Estimates from a network trained on simulations for known or invented materials

Rh3Ge (space group Pm-3m), (111) surface by ML-DFT (r2SCAN) → isotropic surface stress f (tensile positive) 3.04 N/m
Bi2 Mg2 S5 (space group R3m) by ML-r²SCAN+rVV10 → density of states effective mass for electrons 0.73 mₑ